Estimates from a network trained on simulations.

Ag7Sr (Fm-3m), (111) surface
functional: an ML model of the study of adsorption in HSE06+D4 (starting from r2SCAN+rVV10's structures)
E_ads of COOH (HSE06+D4): -1.07 eV